Estimates for ideal, clean interfaces

Task: estimate the ML-predicted r2SCAN+rVV10 result for a film of Cr (110) on Si<sub>3</sub>N<sub>4</sub> (0001) (α-silicon nitride type) (remark: this method failed its lab check).
Answer: ideal work of separation (W<sub>sep</sub>) 3.16 J m-2